ML-r²SCAN+rVV10 with HSE06 band edges gives R-3c RhF3(01-12) on F-43m GaAs(110) a VBM of RhF3 relative to GaAs of -1.6 eV.
ML-r²SCAN+rVV10 gives triclinic Bi3BeMg3Sr4SbS2 in P1, triclinic a hole effective mass of 0.5 mₑ.
ML-DFT-r2SCAN gives hexagonal LiAgGd2O4 in P-6m2, hexagonal a me* of 0.9 mₑ.
ML-r²SCAN+rVV10 gives Ima2 Sr2In2O5 (100) on Fm-3m Ba2MgWO6 (100) (remark: this method failed a lab check) a W_sep of 2.1 J m⁻².
ML-DFT-r2SCAN predicts that a Ru3Cu electrode on a-ZrO2 (remark: a learned potential made the glass) has an unrelaxed work of separation of 1.9 J m⁻².
ML-r²SCAN+rVV10 predicts that R-3 La4Ti3O12(0001) on P-3m1 CaMg2Sb2(0001) (remark: this method failed a lab check) has a W_sep of 1.2 J m⁻².
ML-DFT-r2SCAN gives rhombohedral HfUC2 in R-3m, rhombohedral a bulk modulus B of 198 GPa.
ML-HSE06 with spin–orbit coupling predicts that In0.625Ga0.375As/InP on AlP(001) (remark: this method failed a lab check) has a VBM of In0.625Ga0.375As relative to InP of 0.6 eV.
ML-r²SCAN with HSE06 band edges predicts that interstitial Cu in MgCu3O4 in P-43m (remark: further charges may be stable) has an E(−1/0) - E_VBM of 2.5 eV.
ML-DFT-r2SCAN gives Ti3BaAl2 in P4/mmm a predicted VBM–CBM gap of 0.0 eV.
ML-r²SCAN+rVV10 predicts that monoclinic Nb2O5 in C2/m, monoclinic (remark: without LO-TO splitting) has a highest Γ-point phonon frequency of 931 cm-1.
ML-DFT-r2SCAN predicts that orthorhombic SmK2F5 in Pnma, orthorhombic has an E_f of -3.7 eV atom⁻¹.